Compound  Space group  Case  Theory  Remark  Result
LaAg5In  Pnma  (110) surface  ML-r2SCAN meta-GGA  -  work function Φ 3.86 eV
LiBaScTe<sub>3</sub>  No. 63  missing tellurium atom (v<sub>Te</sub>), in the growth limit that most favours this defect  ML-r2SCAN with HSE06 band edges  further charges may be stable  energy of defect formation with the Fermi level at the gap centre 0.72 eV
BaY2Si3O10  P-1  O vacancy  ML-r2SCAN with HSE06 band edges  further charges may be stable  (0/-) defect level above the top of the valence band 6.44 eV
La7Pt2Au2  Imm2  -  ML-r2SCAN meta-GGA  -  bare plasma frequency ω<sub>pl</sub> 1.98 eV
Pd(001) bonded to Y<sub>2</sub>Si<sub>2</sub>O<sub>7</sub>(110)  -  -  ML-r2SCAN+rVV10  this method failed a lab check  interfacial work of separation 1.15 J m⁻²
amorphous Ta2Zr2O9 on Ga2AsP  -  -  ML-r2SCAN with hybrid band edges  a learned potential made the glass; this method failed a lab check  conduction-edge offset (Ta<sub>2</sub>Zr<sub>2</sub>O<sub>9</sub> relative to Ga<sub>2</sub>AsP) 0.94 eV
Sr<sub>2</sub>Zn<sub>3</sub>InSn<sub>4</sub>  No. 115  -  ML-r2SCAN meta-GGA  -  ΔH<sub>f</sub> -0.37 eV per atom
non-crystalline 70.1TiO2–26.8SiO2–3.1Ta2O5 (mol%)  -  -  an ML model of a learned potential  -  density 3.84 g cm⁻³
melt-quenched amorphous Hf<sub>22.8</sub>Sr<sub>9.3</sub>Lu<sub>5.2</sub>O<sub>62.7</sub>  -  -  ML-r2SCAN+rVV10  a learned potential made the glass  density 8.05 g cm⁻³
NiCo<sub>2</sub>SiO<sub>4</sub>  No. 8  -  ML-r2SCAN+U  -  m<sub>h</sub> 2.72 m_e
C<sub>10</sub>Br<sub>12</sub>N<sub>6</sub>O  No. 15  -  ML-r2SCAN+rVV10  -  estimated bandgap energy 2.79 eV
LaSb<sub>3</sub>O<sub>9</sub>  No. 63  substitutional nitrogen on the oxygen site (N<sub>O</sub>)  ML-r2SCAN with HSE06 band edges  further charges may be stable  (0/-) defect level above the top of the valence band 2.43 eV